# Surrogate-model predictions (not first-principles results)

Nb2 O13 Te4 (space group #7) by ML-r2SCAN meta-GGA → density 5.28 g/cm³
LaRhSb (space group Pnma) by ML-r2SCAN meta-GGA → density 8.59 g/cm³
Ga1 Ge2 Hf3 Mn3 (space group #189) by ML-r2SCAN meta-GGA → density 10.3 g/cm³
LiHo4As2P6Rh3 (space group P4/nmm) by ML-r2SCAN meta-GGA → density 7.84 g/cm³
Er1 Ga5 (space group #194) by ML-r2SCAN meta-GGA → density 7.77 g/cm³
Al6 In1 Ir1 Sr3 Zn10 (space group #191) by ML-r2SCAN meta-GGA → density 5.82 g/cm³
Al1 Ir1 Mn2 (space group #123) by ML-r2SCAN meta-GGA → density 9.9 g/cm³
K1 Ni1 S4 Ta1 (space group #136) by ML-r2SCAN+rVV10 → density 3.75 g/cm³
Ga1 Os1 Pt2 (space group #59) by ML-r2SCAN meta-GGA → density 18.1 g/cm³
C10H9N3O2S2 (space group #2) by ML-r2SCAN+rVV10 → density 1.61 g/cm³
Al3 Ga2 Rh5 V10 (space group #51) by ML-r2SCAN meta-GGA → density 7.66 g/cm³
Ag2 Cl4 S1 (space group #64) by ML-r2SCAN meta-GGA → density 3.75 g/cm³